Learned estimates of DFT results for known or invented materials (not simulated directly).

* rhombohedral RbLuS2 (0001)/β-YSF (0001): ML-r²SCAN+rVV10 with HSE06 band edges valence offset (film less substrate) 3.05 eV
* AlAcAs2 (P21/c): ML-HSE06 predicted band gap 1.28 eV
* Re in Pd at 400 K: ML-r2SCAN free energy of segregation to grain boundaries -0.19 eV
* CaSn2Bi7Pd13 (P21), (10-1) surface: ML-RPBE adsorption energy of OH by RPBE -0.15 eV